This document contains no calculations or measurements, only machine-learned estimates of what each named method would give. Some random noise has been added.

For a system consisting of the defect in germanium made by adding an extra Au atom between lattice sites to a cluster of one As substituted next to a vacancy, the ML-HSE06 trap binding energy (last interstitial only, all species neutral, positive if trapped) is 4.2 eV.
This section concerns an extra Ag atom on the monolayer directly beside As substituting for Mo in monolayer MoS2, whose neutral-pair binding energy (positive when the pair is more stable than its separate neutral parts) in ML-HSE06 is about 2.33 eV.
According to ML-HSE06, the complex binding energy (sum of the two neutral formation energies minus that of the neutral pair) for Hf at an interstitial site immediately neighbouring an extra S atom between lattice sites in bixbyite In2O3 equals about 2.8 eV.
Q: What is the ML-r2SCAN segregation energy (energy change on moving the dopant from inside the semiconductor to its most stable interface site) for an interface between YH2 (relaxed from COD 9009050) and Si(001) containing the Ta interstitial (remark: an idealized interface)? A: -2.07 eV.
